These calculated values have been blurred a little, so none is exact

Task: estimate the approximate DFT-HSE06 result for the Zr–C complex (Zr_Hf–C_O) in HfO2 (hafnium(IV) oxide) (Pca2_1) (remark: C_O–Zr_Hf(+6) has rearranged away from the named sites; the host may rearrange around C_O–Zr_Hf(+6); C_O–Zr_Hf(+6) may not be converged; the host may rearrange around C_O(+6); C_O(+6) may not be converged).
Answer: E_bind for Fermi level at the host's own trapped hole's level (isolated defects minus complex) 0.33 eV